# ML estimates

Calculations on the chromium germanide Cr₇Ge in No. 12 with ML-r2SCAN yield a width of hyperbolic range of 0.00 eV. Calculations on the Li-Rh-Ag compound Li₆RhAg₅ in No. 11 with ML-r2SCAN yield a width of hyperbolic range of 0.00 eV.